Wherever a method is named below, the value is a machine-learned estimate of what it would give, not a calculation or measurement. Some random noise has been added.

The interfacial work of separation that surrogate r2SCAN+rVV10 assigns to sinoite-type Si2N2O(010) covered first with F at 8.1 atoms per nm² and then with Ag(111) (remark: this method failed its lab check) is 1.8 J/m².
Method: surrogate r2SCAN; property: relaxed separation work (lower of the values for leaving the impurity on the film or on the substrate); structure: W(110) on Hf-ended aluminium diboride-type HfB2(0001) with H at 5.9 atoms per nm² where the two meet (remark: not checked against measurements); value: 3.7 J/m2.
Entry for a layer of Cr(110) on a substrate of Sn-ended 211 MAX-type Zr2SnC(0001) with 2/3 ML of B sandwiched between them (remark: this method has passed no lab check, and failed one on pairs that react): surrogate r2SCAN+rVV10 work of separation after relaxation = 1.8 J/m².
The surrogate r2SCAN+rVV10 relaxed separation work (lower of the values for leaving the impurity on the film or on the substrate) for AgMg(110) in contact with rhombohedral MoB2-type MoB2(10-14) across an interface containing 1 ML of N (remark: this method has passed no lab check, and failed one on pairs that react) is 2.6 J/m².
Within the surrogate r2SCAN+rVV10 approximation, the film-substrate work of separation (including relaxation, with the impurity remaining on the surface where it is more stable) for the interface between Cr(110) and LaOBr(001) (matlockite structure) containing B at 11.6 atoms per nm² (remark: this method failed a lab check: a work of adhesion's change between two substrates) takes the value 0.32 J/m2.
In the surrogate r2SCAN+rVV10 description of Ir(001) on rock salt-type NaF(001) with F impurities at 9.6e14 cm⁻² trapped beneath the film (remark: this method failed a lab check: a work of adhesion's change between two substrates), the work of adhesion (energy per area to part the interface into relaxed surfaces, leaving the impurity where the energy is lower) is about 0.4 J/m².
Estimated interfacial work of separation for the Pt(001)/GaPO4(01-12) (berlinite structure) interface after the addition of H at a coverage of 1.06 ML (remark: this method failed a lab check: a work of adhesion's change between two substrates) (surrogate r2SCAN+rVV10): about 0.6 J/m².
Checked the surrogate r2SCAN relaxed work of adhesion for an overlayer of Rh(111) on FeSi-type CoSi(001) with 13.6 atoms of O per square nanometre at the buried interface (remark: not checked against measurements) and got about 1.1 J/m².
We report the surrogate r2SCAN work of separation after relaxation for Cu(111) on rock salt-type ZrN(110) with Cl at a dose of 3.4e14 cm^-2 where the two meet (remark: not checked against measurements) as 0.12 J/m2.
Going by surrogate r2SCAN+rVV10, the relaxed interfacial work of separation for an overlayer of Sn(100) on α-MoB-type MoB(110) with 8.9e14 atoms/cm² of N at the buried interface (remark: this method has passed no lab check, and failed one on pairs that react) should be 0.88 J/m2.
